Surrogate-model predictions

P-3m1 Ta2C(0001) on I4/m Ga2Te5(100) / ML-r2SCAN+rVV10 (remark: this method failed a lab check: work of separation) / separation work 2.6 J m-2
NbIr (100) (P4/mmm)/Ti$_{2}$AlN (0001) (P6$_{3}$/mmc) stack / ML-r2SCAN+rVV10 / separation work 5.7 J m-2
SrRuO$_{3}$ (010) (Pnma)/Cu$_{6}$Sn$_{5}$ (001) (C2/c) stack / ML-r2SCAN+rVV10 / separation work 1.7 J m-2
PdTe$_{2}$ (0001) (P$\bar{3}$m1)/ZrSi$_{2}$ (021) (Cmcm) stack / ML-r2SCAN+rVV10 / separation work 1.1 J m-2